V2O5 (Pmmn) by ML-r2SCAN+U+rVV10 => bulk modulus B0 64 GPa